Machine-learning estimates for materials that may not exist.

Calculations on orthorhombic TlI (001) on a hexagonal CrSb (101̄0) substrate with ML-r²SCAN+rVV10 (remark: this method failed a lab check) yield a work of separation of 0.62 J/m².
Calculations on Pa₂MgCeO₈ (No. 119) with ML-HSE06 yield an estimated band gap of 3.52 eV.
Calculations on amorphous Ge₃₀Sr₃₀S₄₀ with ML-r²SCAN with HSE06's shift (remark: a learned potential made the glass; this method failed a lab check) yield an estimated Tauc gap of 1.88 eV.
Calculations on the (120) surface plane of SnCu₅Ce (No. 62) with ML-r²SCAN yield a surface energy of 1.36 J/m².
Calculations on ZnNa2O4 (Pbcm) with ML-r²SCAN yield a mean electron mass of 0.94 electron masses.
Calculations on the (201̄) surface plane of TiW₂O₆ (No. 12) with ML-r²SCAN+U yield a surface energy of 1.20 J/m².
Calculations on ScIn2CrO6 (R3) with ML-HSE06 yield an electronic permittivity of 4.35.
With ML-r²SCAN+rVV10, we obtain for Ir₂CdSe₄ (No. 121) a bulk modulus of 75 GPa.
Calculations on Mg8PtIr2 (C2/m) with ML-r²SCAN+rVV10 yield an energy of formation of -0.38 eV per atom.
Calculations on Mg₆₈YCa₃K₄ (No. 42) with ML-r²SCAN yield a bulk modulus of 31.9 GPa.
Calculations on TaHfLaO₆ (No. 33) with ML-HSE06 with spin-orbit coupling where it matters, over all directions yield a mean electron mass of 1.87 electron masses.
With ML-r²SCAN+D4, we obtain for TcGd₂GeTeO₆ (No. 12) a shear modulus of 60 GPa.
With ML-r²SCAN+rVV10 with HSE06 band edges, we obtain for rhombohedral RbHoSe₂ (101̄1) on a cubic InP (110) substrate (remark: 4f levels left out) a valence offset (film less substrate) of -0.28 eV.
With an ML model of the study of a defect (r²SCAN, against HSE06's band edges), we obtain for Pd on In's site in BaIn5O11 (P21/c) (remark: further charges may be stable) a defect's formation energy in mid-gap, under the growth that favours it of 0.61 eV.
With ML-r²SCAN, we obtain for amorphous 87ZrO₂-13MgO (mol%) (remark: a learned potential made the glass) a static dielectric constant of 23.0.
Calculations on MnFeBaP₂ (No. 129) with ML-r²SCAN yield a shear modulus of 40.8 GPa.
With ML-HSE06, we obtain for S-site I (I_S) in Cu₂CsPS₄ (No. 31) (remark: further charges may be stable) a transition level above valence band (0/-1) of 1.40 eV.
Calculations on orthorhombic Na₂PtO₂ (001) on a cubic MgO (100) substrate with ML-r²SCAN+rVV10 with HSE06 band edges yield a valence offset (film less substrate) of 1.70 eV.
Calculations on N and Fe on each other's sites in Fe₃ScYSi₂N₄ (No. 15) (charge: 0) with ML-r²SCAN yield an energy to exchange two nearby atoms of 4.87 eV.
Calculations on cubic InP (110) on an orthorhombic ZnSiN₂ (100) substrate, fit 2 with ML-r²SCAN+rVV10 (remark: this method failed a lab check) yield a work of separation of 1.18 J/m².
With ML-r²SCAN+rVV10, we obtain for bilayer TiNbTe4 (remark: this method failed a lab check) a work of separation of 0.371 J/m².
With ML-r²SCAN+rVV10, we obtain for hexagonal BeO (101̄0) on a tetragonal TiAl₃ (112) substrate (remark: this method failed a lab check) a work of separation of 1.05 J/m².
Calculations on cubic BaF₂ (111) on a tetragonal Tb₂O₂Te (101) substrate with ML-r²SCAN+rVV10 (remark: this method failed a lab check) yield a work of separation of 0.79 J/m².
Calculations on RhV₂Ti₂ (No. 139) with ML-r²SCAN yield an energy of formation of -0.39 eV per atom.
With ML-r²SCAN, we obtain for BiCeY₃ (No. 11) a plasma frequency of 1.48 eV.
Calculations on tetragonal OsAl₂ (001) on an orthorhombic AgCu₂PS₄ (110) substrate with ML-r²SCAN+rVV10 (remark: this method failed a lab check) yield a work of separation of 1.61 J/m².
Calculations on tetragonal Nd₂O₂Te (102) on a tetragonal CuGaS₂ (110) substrate, fit 2 with ML-r²SCAN+rVV10 (remark: this method failed a lab check) yield a work of separation of 0.70 J/m².
Calculations on YInO3/BiGaO3 on LSAT(001) with an ML model of a dielectric-dependent hybrid + spin-orbit coupling (remark: this method failed a lab check) yield a hole barrier from the first layer into the second of -0.73 eV.
With ML-r²SCAN, we obtain for Co₂UP₂ (No. 139) a plasma frequency of 2.90 eV.
Calculations on the (11-20) surface of Ga7GeO12 (R-3) with ML-r²SCAN yield a surface energy of 0.84 J/m².
With ML-r²SCAN, we obtain for a dilute Hf solute in elemental rhodium a heat of solution from its element of -2.62 eV.
With ML-r²SCAN, we obtain for Zr₂V₃S₆ (No. 193) a shear modulus of 64 GPa.